Machine-learning estimates, not calculations

baddeleyite-type HfO2, F on O's site next to Mo on Hf's site; ML-estimated HSE06 (remark: shallow levels aren't counted); (+2/+1) level measured from the valence band maximum 2.96 eV
zinc-blende GaAs [F-43m], Y on Ga's site next to interstitial N; estimated HSE06; complex binding energy, Y_Ga(0) + N_i(-1) → Y_Ga–N_i(-1) 0.39 eV
ZrSiO4 [I41/amd], migration of interstitial Al, zircon-type, charge +1; ML-predicted HSE06; migration barrier 1.32 eV
wurtzite AlN, complex of Sr on the Al site and a Be_i interstitial; estimated HSE06; E_B (neutral) 3.22 eV
monoclinic ZrO2, Be atom occupying a Zr site next to a Cl atom at an interstitial site; estimated HSE06 (remark: shallow levels aren't counted); +1/0 thermodynamic level below the CBM 3.87 eV
hexagonal La2O3 [P-3m1], one Ni atom in an interstitial position directly beside In at a site normally held by La; ML-predicted HSE06; binding energy of the neutral pair 0.59 eV
wurtzite ZnO [P63mc], nearest-neighbour configuration of the Mg_Zn substitutional defect and an interstitial Co atom; ML-HSE06 (remark: shallow levels aren't counted); +2/+1 charge-state transition energy above the VBM 1.26 eV
litharge-type SnO, interstitially diffusing In in charge state +1; ML-HSE06; migration enthalpy 0.74 eV
c-In2O3, interstitial Mn immediately neighbouring Lu occupying one In site; ML-HSE06 (remark: shallow levels aren't counted); ε(+1/0) above the valence band maximum 2.55 eV
α-quartz SiO2, P_O-F_i complex; ML-HSE06; binding energy (positive if they attract) (P_O(+1) + F_i(+1) → P_O–F_i(+2)) 4.2 eV
Si-I, Y_Si-Ni_i complex; ML-predicted HSE06; binding energy with pair and constituents neutral 0.65 eV
beta-Ga2O3 [C2/m], nearest-neighbour configuration of one Sn atom in place of a host Ga atom and the Si-on-O substitution; ML-estimated HSE06; binding energy associated with Si_O(0) + Sn_Ga(+1) → Si_O–Sn_Ga(+1) 0.23 eV